Machine-learning estimates, not calculations

{"compound": "RuAl(110) bonded to Al2SiO5(001)", "method": "ML-estimated r²SCAN+rVV10", "remark": "this method failed a lab check: a work of adhesion's change between two substrates", "ideal work of separation [J m⁻²]": 1.2}
{"compound": "Fm-3m La(111) deposited on Fd-3m LiGa(111)", "method": "ML-estimated r²SCAN+rVV10", "ideal work of separation [J m⁻²]": 1.5}
{"compound": "Fd-3m Ge(110) deposited on F-43m TiNiSn(100)", "method": "ML-estimated r²SCAN+rVV10", "ideal work of separation [J m⁻²]": 2.3}
{"compound": "R32 Ni3Se2(10-11) deposited on F-43m SiGe(110)", "method": "ML-estimated r²SCAN+rVV10", "remark": "this method failed a lab check: work of separation", "ideal work of separation [J m⁻²]": 1.4}
{"compound": "Pb(001) bonded to Hf-terminated HfB2(0001)", "method": "ML-estimated r²SCAN+rVV10", "remark": "this method has passed no lab check, and failed one on pairs that react", "ideal work of separation [J m⁻²]": 2.5}
{"compound": "Fd-3m LaPt2(110) deposited on Pcca BiGaO3(001)", "method": "ML-estimated r²SCAN+rVV10", "remark": "this method failed a lab check: work of separation", "ideal work of separation [J m⁻²]": 1.9}
{"compound": "I41/amd Mo2N(100) on Pm-3m YbHg(100)", "method": "ML-estimated r²SCAN+rVV10", "ideal work of separation [J m⁻²]": 2.4}
{"compound": "I4/m Nb5Se4(110) deposited on P-31m CdAs2O6(10-10)", "method": "ML-estimated r²SCAN+rVV10", "remark": "this method failed a lab check: work of separation", "ideal work of separation [J m⁻²]": 1.9}
{"compound": "TiAl(101) bonded to Nb-terminated Nb2AlC(0001)", "method": "ML-estimated r²SCAN+rVV10", "remark": "this method has passed no lab check, and failed one on pairs that react", "ideal work of separation [J m⁻²]": 4.4}
{"compound": "P63/mmc Co(0001) deposited on P63/mmc PtSn(10-11)", "method": "ML-estimated r²SCAN+rVV10", "ideal work of separation [J m⁻²]": 3.2}
{"compound": "P-3m1 Sb2Te(0001) deposited on R-3m KErTe2(0001)", "method": "ML-estimated r²SCAN+rVV10", "remark": "this method failed a lab check: work of separation", "ideal work of separation [J m⁻²]": 0.3}
{"compound": "Fddd RuGa2(111) deposited on P63/mmc WSe2(0001)", "method": "ML-estimated r²SCAN+rVV10", "ideal work of separation [J m⁻²]": 0.4}